Surrogate-model predictions for real and hypothetical materials:

Crystal; Symmetry; System; Method; Result
Li₇Co₆Ag₂Ge₄Pb₂; Cm; -; ML-DFT-r2SCAN; shear modulus 34.0 GPa
sodium barium aluminum fluoride (NaBaAlF₆); Pna2₁; (100) surface plane; ML-DFT-r2SCAN; surface energy 0.56 J/m²